# Values estimated by a neural network for real and hypothetical materials (not first-principles results)

| Compound | Symmetry | Method | Debye temperature from the mean phonon frequency [K] |
|---|---|---|---|
| Pt₆Mo₂Zn₆PaNaN₂ | P1̄ | ML-r2SCAN | 344 |